Surrogate-model predictions

formula, functional, remark, work of separation (WoS) [J/m^2]
Im-3m Nb(110) on P4/mmm FePd(001), ML-estimated r2SCAN+rVV10, -, 4.69
hexagonal CuS(0001)/hexagonal ZnS(10-10) interface, ML-estimated r2SCAN+rVV10, this method failed a lab check: work of separation, 1.07
Fm-3m Ir(111) on P63/mcm Ti5Si3(0001), ML-estimated r2SCAN+rVV10, -, 5.76
Pm-3n Mo3Si(110) on Fm-3m Co(110), ML-estimated r2SCAN+rVV10, -, 5.04
cubic YB12(111)/hexagonal BeO(0001)A interface, ML-estimated r2SCAN+rVV10, this method failed a lab check: work of separation, 3.17
tetragonal ZnCN2(100)/orthorhombic Bi2MoO6(100) interface, ML-estimated r2SCAN+rVV10, -, 0.94
tetragonal Ni3P(101)/trigonal Mg4Nb2O9(0001) interface, ML-estimated r2SCAN+rVV10, this method failed a lab check: work of separation, 1.12
orthorhombic NiGe(011)/tetragonal SmSF(001) interface, ML-estimated r2SCAN+rVV10, this method failed a lab check: work of separation, 0.87
hexagonal NbGe2(10-10)/orthorhombic BaPbO3(121) interface, ML-estimated r2SCAN+rVV10, this method failed a lab check: work of separation, 3.26
I4/mcm Co2B(110) on P3221 CaIr2P2(10-10), ML-estimated r2SCAN+rVV10, this method failed a lab check: work of separation, 2.74
tetragonal Gd2BiO2(103)/W(110) [Im-3m] interface, ML-estimated r2SCAN+rVV10, -, 2.53
cubic NiSi2(110)/orthorhombic BaH2(011) interface, ML-estimated r2SCAN+rVV10, this method failed a lab check: work of separation, 0.97
tetragonal TaNi2(001)/hexagonal Os(0001) interface, ML-estimated r2SCAN+rVV10, -, 5.05
orthorhombic LaScO3(001)/orthorhombic KO(110) interface, ML-estimated r2SCAN+rVV10, -, 0.81
rhombohedral Ni3S2(01-12)/orthorhombic MoP2(111) interface, ML-estimated r2SCAN+rVV10, -, 2.61
I-42m Cu2CdGeTe4(001) on Fm-3m K2S(111), ML-estimated r2SCAN+rVV10, -, 0.44